Formula	Space group	Case	Functional	Remark	Result
C₂₃H₂₇BrO₄	P1, #1	-	ML-r2SCAN+rVV10	without LO-TO splitting	ω_max(Γ) 3157 cm^-1
amorphous Co–Nb–B (78 at.% Co, 16 at.% Nb and 6 at.% B)	-	-	ML-r2SCAN meta-GGA	a learned potential made the glass	formation energy 0.1 eV atom⁻¹
interface of In₀.₈₇₅Ga₀.₁₂₅As with In₀.₉₃₇₅Ga₀.₀₆₂₅As₀.₇₅P₀.₂₅ on a (001) In₀.₃₇₅Al₀.₆₂₅As substrate	-	-	ML-HSE06+SOC	this method failed a lab check	valence band offset (In₀.₈₇₅Ga₀.₁₂₅As relative to In₀.₉₃₇₅Ga₀.₀₆₂₅As₀.₇₅P₀.₂₅) 0.1 eV
film of lead(111) on ditungsten carbide (111)	-	-	ML-r2SCAN+rVV10	this method failed a lab check	interfacial cleavage energy 2.0 J/m^2
GdMn₃O₆	Pbam, #55	-	ML-r2SCAN+U	-	effective mass (holes) 6 m_e
iron palladium (001) grown on Ta₂Se₃(10-1), fit 2	-	-	ML-r2SCAN+rVV10	this method failed a lab check	work of separation (WoS) 1.6 J/m^2
amorphous Ta₀.₅₃Al₀.₄₂Hf₀.₀₅Ox	-	-	ML-r2SCAN+rVV10	a learned potential made the glass	formation energy -3.1 eV atom⁻¹
HgZn₂Te₃	Cc, #9	Te_Hg	ML-DD-RSH-CAM	further charges may be stable	E(0/+1) - E_VBM 0.5 eV